## Na2Pb(OH)6 (R-3)
ML-r²SCAN results
hole mass (in the ab plane): 7.4 m_e

## Tl2CsCr3F12 (No. 166)
ML-r²SCAN results
hole mass (in the ab plane): 6.9 m_e